Output of a DFT surrogate (not calculations)

ML-LDA gives a (102) slab of Ta2Re (space group No. 139) a surface energy of 3.58 J/m². ML-r²SCAN+rVV10 predicts that the fluorite-structured CoSi2(110)–Fe(110) interface (remark: this method failed a lab check) has a work of separation of 4.42 J/m². ML-HSE06 gives K2CdSnO4 (space group No. 5) a predicted band gap of 3.11 eV. ML-r2SCAN gives the neutral point defect v_{O} in Zn4OS3 (space group No. 215) (O-rich regime) a formation energy of 4.27 eV. ML-r2SCAN gives Ba6Y2In4O15 (space group No. 9) a static dielectric constant of 23.2. ML-r2SCAN predicts that SmVCo4C6 (space group No. 151) (remark: 4f levels left out) has a predicted band gap of 0.00 eV. ML-r²SCAN+U predicts that Cr4SnPb3F28 (space group No. 58) (remark: without LO-TO splitting) has a highest zone-center phonon frequency of 699 cm⁻¹. ML-r2SCAN predicts that a-Ga9Ge53Se38 (remark: a learned potential made the glass) has a static dielectric constant of 20.1.